Output of a DFT surrogate for materials that may not exist (not simulated directly)

Formula, Symmetry, Case, Functional, Remark, Formation energy ΔEf with the Fermi level at the center of the bandgap [eV]
hexagonal K₂ZrGe₃O₉, "P6₃/m, no. 176", "missing potassium atom, in the growth that favours it most", ML-r²SCAN with HSE06 band edges, further charges may be stable, 0.72